Q: What does ML-r2SCAN+rVV10 and r2SCAN give for BaCa3AgTe4F19 (space group P2_12_12_1, #19)?
A: The highest polar LO phonon frequency is 581 cm-1.

Task: estimate the ML-DFT (r2SCAN) result for Zr2Sn3O10 (space group I-42d, #122).
Answer: highest polar LO phonon frequency 785 cm-1

Q: What does ML-DFT (r2SCAN) give for RaZnO2 (space group Cmcm, #63)?
A: The highest polar LO phonon frequency is 597 cm-1.

Q: What does ML-DFT (r2SCAN) give for NaRa2PuO6 (space group Fm-3m, #225)?
A: The highest polar LO phonon frequency is 684 cm-1.

Q: What does ML-DFT (r2SCAN) give for ordered Sr0.5Ca0.5B2O4 (space group P-1, #2)?
A: The highest polar LO phonon frequency is 1541 cm-1.

Q: What does ML-r2SCAN+rVV10 and r2SCAN give for Sr3AsSe4Cl (space group Cmce, #64)?
A: The highest polar LO phonon frequency is 276 cm-1.

Task: estimate the ML-DFT (r2SCAN) result for YZn2Ge4SbO14 (space group P-31c, #163).
Answer: highest polar LO phonon frequency 835 cm-1

Task: estimate the ML-DFT (r2SCAN) result for In4SeSCl4F4 (space group R-3m, #166).
Answer: highest polar LO phonon frequency 468 cm-1

Task: estimate the ML-DFT (r2SCAN) result for KH2 (space group Fm-3m, #225).
Answer: highest polar LO phonon frequency 1487 cm-1

Q: What does ML-r2SCAN+rVV10 and r2SCAN give for HfH4LiN3 (space group P21/c)?
A: The highest polar LO phonon frequency is 3565 cm-1.

Task: estimate the ML-PBEsol+U result for Zn2Ru3S8 (space group C2/m, #12).
Answer: highest polar LO phonon frequency 424 cm-1

Q: What does ML-DFT (r2SCAN) give for HfSn2O6 (space group C2/c, #15)?
A: The highest polar LO phonon frequency is 816 cm-1.

Q: What does ML-r2SCAN+rVV10 and r2SCAN give for Ba3Na3CdGa3AuS11 (space group R3m, #160)?
A: The highest polar LO phonon frequency is 396 cm-1.

Task: estimate the ML-DFT (r2SCAN) result for GdHS (space group P-6m2, #187).
Answer: highest polar LO phonon frequency 1194 cm-1

Task: estimate the ML-r2SCAN+rVV10 and r2SCAN result for SnB2O4 (space group C2/c, #15).
Answer: highest polar LO phonon frequency 1242 cm-1

Task: estimate the ML-r2SCAN and r2SCAN+rVV10 result for BeGaAlTeSe3 (space group P1, #1).
Answer: highest polar LO phonon frequency 494 cm-1

Q: What does ML-r2SCAN+rVV10 and r2SCAN give for PS2F3 (space group C2/c, #15)?
A: The highest polar LO phonon frequency is 963 cm-1.

Q: What does ML-r2SCAN and HSE06 give for SrGeIrO6 (space group P312, #149)?
A: The highest polar LO phonon frequency is 711 cm-1.

Q: What does ML-DFT (r2SCAN) give for Ba2ReTiO6 (space group Fm-3m, #225)?
A: The highest polar LO phonon frequency is 690 cm-1.

Q: What does ML-r2SCAN+rVV10 and r2SCAN give for Na2USn2S6 (space group P2_1, #4)?
A: The highest polar LO phonon frequency is 349 cm-1.

Q: What does ML-DFT (r2SCAN) give for Ba3Sr2(AlO3)3Cl (space group C222_1, #20)?
A: The highest polar LO phonon frequency is 894 cm-1.

Task: estimate the ML-DFT (r2SCAN) result for Ca3V6S2O20 (space group P-3m1, #164).
Answer: highest polar LO phonon frequency 1105 cm-1

Q: What does ML-r2SCAN and r2SCAN+rVV10 give for HgGeS (space group P3m1)?
A: The highest polar LO phonon frequency is 379 cm-1.

Q: What does ML-DFT (r2SCAN) give for CaAg2TiS4 (space group I222, #23)?
A: The highest polar LO phonon frequency is 433 cm-1.

Task: estimate the ML-DFT (r2SCAN) result for FrGaH4 (space group Pnma).
Answer: highest polar LO phonon frequency 1836 cm-1

Task: estimate the ML-DFT (r2SCAN) result for PrSmP4Cl2O8 (space group P-1).
Answer: highest polar LO phonon frequency 1137 cm-1

Task: estimate the ML-r2SCAN+U and HSE06 result for NiMn2GeO6 (space group P1).
Answer: highest polar LO phonon frequency 721 cm-1

Q: What does ML-r2SCAN+U and HSE06 give for CaZnAs2O7 (space group P-1, #2)?
A: The highest polar LO phonon frequency is 954 cm-1.

Task: estimate the ML-DFT (r2SCAN) result for Zr2Rh2InSb (space group I-42d, #122).
Answer: highest polar LO phonon frequency 235 cm-1

Q: What does ML-r2SCAN+U and HSE06 give for SiSeO4 (space group I4_1md, #109)?
A: The highest polar LO phonon frequency is 923 cm-1.

Task: estimate the ML-DFT (r2SCAN) result for Sr4NbVN6 (space group C2/c, #15).
Answer: highest polar LO phonon frequency 893 cm-1

Q: What does ML-DFT (r2SCAN) give for ZnMnTe2 (space group Pmn2_1, #31)?
A: The highest polar LO phonon frequency is 217 cm-1.